A fitted model's guesses for materials that may not exist.

arsenopyrite-type RhSb2, Ge-on-Sb substitution, optimal growth conditions for forming the defect by ML-r2SCAN with HSE06 band edges (remark: further charges may be stable) → midgap formation energy 0.3 eV
In6S7 in P21/m, P on S's site, in the growth that favours it most by ML-r2SCAN with HSE06 band edges (remark: further charges may be stable) → midgap formation energy 0.6 eV
C42H30N2O2 in P2/c, B-on-O substitution, optimal growth conditions for forming the defect by ML-r2SCAN with HSE06 band edges (remark: further charges may be stable) → midgap formation energy 3.6 eV
K3AuGe4 in Pmmn, Sn on K's site, in the growth that favours it most by ML-r2SCAN with HSE06 band edges (remark: further charges may be stable) → midgap formation energy 1.0 eV
Au2Cs2Se3 in C2/c, vacancy on the Se sublattice, optimal growth conditions for forming the defect by ML-r2SCAN with HSE06 band edges (remark: further charges may be stable) → midgap formation energy 1.0 eV
TiCu2Se3 in C2/m, Tm-on-Ti substitution, optimal growth conditions for forming the defect by ML-r2SCAN with HSE06 band edges (remark: further charges may be stable) → midgap formation energy 1.0 eV
Al5Ga3Mg4O16 in P2, B in an interstitial position by an ML model of the study of a defect (r2SCAN, against HSE06's band edges) (remark: further charges may be stable) → ΔEf of the defect at midgap under optimal growth conditions for its formation 3.1 eV
Cs3RbAg2As2 in Pm, Cs on Ag's site, in the growth that favours it most by ML-r2SCAN+rVV10 with HSE06 band edges (remark: further charges may be stable) → midgap formation energy 1.2 eV